formula & symmetry & system & functional & remark & result \\
\hline
a-Sn$_3$Te$_{42}$W$_{55}$ & - & - & ML-r²SCAN & a learned potential made the glass & static k value 19.7 \\
Al$_4$Cr$_8$Sc & R$\bar{3}$ & - & ML-r²SCAN & - & plasma energy 1.56 eV \\
amorphous Si71Mg14Co15 oxide & - & - & ML-r²SCAN with HSE06's shift & a learned potential made the glass; this method failed a lab check & estimated E$_{Tauc}$ 4.82 eV \\
junction between LaScO$_3$ and KTa$_{0.75}$Sb$_{0.25}$O$_3$, strained to PrScO$_3$ (001) & - & - & an ML model of a dielectric-dependent hybrid+SOC & this method failed a lab check & valence band offset ΔE$_v$ (positive if lower in the second layer) 0.18 eV \\
junction between K$_{0.5}$Ag$_{0.5}$NbO$_3$ and KTa$_{0.75}$Nb$_{0.25}$O$_3$, strained to PrScO$_3$ (001) & - & - & an ML model of a dielectric-dependent hybrid+SOC & this method failed a lab check & conduction band offset ΔE$_c$ (positive if lower in the first layer) 0.34 eV \\
TiScN$_2$ (10$\bar{1}$1) & R$\bar{3}$m & - & ML-r²SCAN & - & workfunction 2.94 eV \\
Ga$_9$Ba$_{14}$Si$_2$N$_{21}$ & C2 & - & ML-r²SCAN & - & bulk modulus B 84 GPa \\
a-Si$_{53}$Te$_{47}$ & - & - & ML-r²SCAN+rVV10 & a learned potential made the glass & E 31.2 GPa \\
FRh (1 1 1) & Cmcm & - & ML-r²SCAN & - & ΔE_NH$_3$* (r2SCAN) -1.23 eV \\
1L GaSe supported on Nb$_2$CS$_2$ & - & - & ML-r²SCAN+rVV10 with HSE06 band edges & this method failed a lab check & φ$_{Bn}$ 2.23 eV \\
F-43m AlAs(100) on Pnma GdAlO3(001) & - & - & ML-r²SCAN+rVV10 with HSE06 band edges & 4f levels left out & valence band offset ΔE$_v$ (positive if lower in the substrate) 3.38 eV \\
AlBaNaTeO$_6$ (1 0 1) & P4/nmm & from the bulk band edges & ML-r²SCAN & - & ionization energy 5.23 eV \\
Sr4YMg2Mn6Ge3O24 & P3m1 & - & ML-r²SCAN & - & plasma energy 1.37 eV \\
a-Si$_{0.94}$Mg$_{0.04}$Y$_{0.02}$O$_{1.95}$ & - & - & ML-r²SCAN & a learned potential made the glass & formation energy per atom -2.93 eV/atom \\
a-As$_{16}$S$_{51}$Si$_5$Te$_{28}$ & - & - & an ML model of a learned potential & - & mass density 3.66 g/cm^3 \\
La$_2$Cu$_{10}$Sr$_3$ & I4/mmm & - & ML-r²SCAN & - & elastic shear modulus 17.8 GPa \\
Rh3PdSn3 & C2/m & - & ML-PBEsol & - & estimated band gap 0.00 eV \\
Nb$_6$Ge$_2$P & I4$_1$/a & - & ML-r²SCAN & - & elastic shear modulus 103 GPa \\
ZrTi/a-HfO$_2$ interface & - & - & ML-r²SCAN & a learned potential made the glass & unrelaxed work of adhesion 4.01 J/m² \\
Ag2HgZrS4 & Cm & (010) surface, from the bulk band edges & ML-r²SCAN+rVV10 & - & ionization energy 5.78 eV \\
C$_{16}$H$_{16}$O$_2$S & P$\bar{1}$ & - & ML-r²SCAN+rVV10 & - & m$_e$* 6.6 m0 \\
Mo$_3$Nb$_4$Mn$_3$Ti$_5$Ta$_7$ (0 0 1) & P4mm & - & ML-RPBE & - & DFT (RPBE) adsorption energy for N* -2.85 eV \\
Ba5Si2N6 & P212121 & K on Ba's site & ML-HSE06 & further charges may be stable & trap level E$_t$ − E$_v$ (0/-1) 0.48 eV \\
Ca4MgSi2N6 & Fddd & Si vacancy, in the growth that favours it most & ML-r²SCAN with HSE06 band edges & further charges may be stable & formation energy with the Fermi level at midgap 3.88 eV \\
Ni7SbTe & I4mm & (001) surface & ML-r²SCAN+rVV10 & - & E$_{surf}$ 0.36 J/m² \\
BeSe (110) (F$\bar{4}$3m)/Cd$_2$GeAs$_4$ (001) (Pnma) junction & - & - & ML-r²SCAN+rVV10 & this method failed a lab check & ideal work of separation (W$_{sep}$) 0.34 J/m² \\
Gd2Lu4S9 & Pm & F on S's site & ML-HSE06 & further charges may be stable & trap level E$_t$ − E$_v$ (+1/0) 1.94 eV \\
Ge–a-SiO$_{1.45}$N$_{0.36}$ interface & - & - & ML-r²SCAN with hybrid band edges & a learned potential made the glass; this method failed a lab check & CBO (barrier for electrons) 3.97 eV \\
SrMo4O8 & I-43m & neutral O vacancy, O-rich & ML-r²SCAN+U & - & formation energy 4.98 eV \\
Zn$_4$CdPt$_2$Rh$_2$Ni & P4/mmm & - & ML-HSE06 & - & estimated band gap 0.00 eV \\
NiCl$_2$O$_6$ & P2$_1$/c & - & ML-r²SCAN+U & - & bulk modulus B 28.1 GPa \\
junction between InAlAs (31.25% In) and Zn$_{0.3125}$Cd$_{0.6875}$S$_{0.9375}$Se$_{0.0625}$, strained to Ge (110) & - & - & ML-HSE06+SOC & this method failed a lab check & valence band offset ΔE$_v$ (positive if lower in the second layer) 1.27 eV \\